ML estimates for possibly hypothetical materials (not calculations)

Hf4N in P-3m1, (10-13) surface by ML-r2SCAN+rVV10 → work function 4.01 eV
Pb$_2$PdSr in Cmcm, (130)-oriented surface by ML-r2SCAN → work function 3.52 eV